Calculated results with some random noise added

| Crystal | Space group | Case | Theory | Charge-conserving binding energy for Mg_Hf(-2) + H_i(-1) → Mg_Hf–H_i(-3) [eV] |
|---|---|---|---|---|
| monoclinic HfO2 | P21/c | complex of a magnesium atom occupying a hafnium site and a hydrogen atom at an interstitial site | approximate HSE06 | -0.02 |